compound  space group  case  functional  barrier height for migration [eV]
CsLi2(SH)3  P21/m  Li migration by the vacancy mechanism, charge: 2, path: the easiest  ML-r2SCAN on a learned potential's paths  0.41
Zn2Ta2O7  Fd-3m  Zn migration by the vacancy mechanism, charge: 2, path: the easiest  ML-r2SCAN on a learned potential's paths  1.23